Surrogate-model predictions

With ML-estimated HSE06, we obtain for the (Ni_i–Sc_Si) defect complex in 4H-SiC a binding energy of the complex (positive means attraction) for Sc_Si^0 + Ni_i^+1 ⇌ (Sc_Si-Ni_i)^+1 of 1.31 eV.
Calculations on Pt on Si's site next to interstitial Ni in diamond cubic Si (Fd-3m) with ML-HSE06 yield a binding energy of the complex (positive means attraction) for Pt_Si^+1 + Ni_i^0 ⇌ (Pt_Si-Ni_i)^+1 of 0.39 eV.
Calculations on the (W_Al–Na_Al) defect complex in sapphire (Al2O3) with ML-predicted HSE06 yield a binding energy of the complex (positive means attraction) for Na_Al^-2 + W_Al^+3 ⇌ (Na_Al-W_Al)^+1 of 2.87 eV.
Calculations on the (Y_Ga–Cl_N) defect complex in wurtzite GaN (P6_3mc, hexagonal) with surrogate HSE06 yield a binding energy of the complex (positive means attraction) for neutral defects of 0.14 eV.
With ML-estimated HSE06, we obtain for the (C_i–Se_As) defect complex in cubic GaAs a binding energy of the complex (positive means attraction) for neutral defects of 0.95 eV.
Calculations on the (Zn_Cd–In_Cd) defect complex in sphalerite-type CdTe with ML-predicted HSE06 yield a binding energy of the complex (positive means attraction) for In_Cd^+1 + Zn_Cd^0 ⇌ (In_Cd-Zn_Cd)^+1 of 0.06 eV.
With ML-estimated HSE06, we obtain for F on O's site next to La on Hf's site in HfO2 (Pca21) a binding energy of the complex (positive means attraction) for F_O^-1 + La_Hf^-1 ⇌ (F_O-La_Hf)^-2 of 0.48 eV.
Calculations on the (H_i–Cu_i) defect complex in zinc-blende InP with surrogate HSE06 yield a binding energy of the complex (positive means attraction) for Fermi level at the conduction band minimum of 0.88 eV.